According to ML-r²SCAN+rVV10, the Bi (0001)–ζ-Fe2N-structured Mo2C (101) interface (remark: this method failed a lab check) has a work of separation of 1.73 J/m^2.

According to ML-r²SCAN with HSE06 band edges, Cl on O's site in La6MoO12 (space group R-3) (in the growth that favours it most) (remark: further charges may be stable) has a formation energy with the Fermi level at midgap of 0.70 eV.

At the ML model of a learned potential level, amorphous Ga49Ti37Si14 oxide shows a mass density of 3.97 g/cm^3.

At the ML-r²SCAN with HSE06 band edges level, NiSi2/Ge (111) (remark: this method failed a lab check) shows an electron Schottky barrier of 0.61 eV.

According to ML-r²SCAN, amorphous Zn61Ga20Si13In6 oxide (remark: a learned potential made the glass) has an εs of 11.2.

At the ML-r²SCAN level, SrMg12ZnAg5 (space group Pmma) shows a bulk modulus B of 48.9 GPa.

At the ML-r²SCAN+rVV10 level, the Au (111)–Ti-terminated Mn5Si3-structured Ti5Si3 (0001) interface (remark: this method failed a lab check) shows a work of separation of 3.33 J/m^2.

At the ML-r²SCAN+rVV10 level, glassy silicon boron hafnium germanium oxide (B/(Si+B+Hf+Ge) = 0.2, Hf/(Si+B+Hf+Ge) = 0.12, Ge/(Si+B+Hf+Ge) = 0.12) (remark: a learned potential made the glass) shows an E-modulus of 56 GPa.

At the ML-r²SCAN with hybrid band edges level, a-Y0.8Sc0.2O1.5/GaN (remark: a learned potential made the glass; this method failed a lab check) shows a conduction-band offset ΔEc (barrier for electrons) of 1.43 eV.

According to ML-r²SCANh, YPaS4 (space group R-3m) has a high-frequency dielectric constant of 7.66.

At the ML-r²SCAN+U level, Mg2GaAsO6 (space group I-4) (remark: without LO-TO splitting) shows a highest optical phonon frequency at Γ of 772 1/cm.

At the ML-r²SCAN level, Cu6SnWS8 (space group P-4m2) shows an electronic dielectric permittivity εel (r2SCAN meta-GGA) of 7.55.

According to ML-r²SCAN+rVV10, the GeS (100) (Pnma)/B6As (10-11) (R-3m) interface (remark: this method failed a lab check) has a work of separation of 1.49 J/m^2.

According to an ML model of a dielectric-dependent hybrid + SOC, β-Al0.5Ga1.5O3/β-Al0.75In0.25GaO3 on β-Al0.25In0.25Ga1.5O3(010) (remark: this method failed a lab check) has a CBO (second layer relative to the first layer) of 0.07 eV.

According to ML-r²SCAN, Mn5Ru2 (space group R-3m) has a formation energy from the elements of -0.08 eV/atom.

According to ML-HSE06 + SOC, the In0.3125Al0.5625Ga0.125P/Al0.625Ga0.375As0.75P0.25 interface, coherently strained to (001)-oriented InP (remark: this method failed a lab check) has a CBO (second layer relative to the first layer) of 0.08 eV.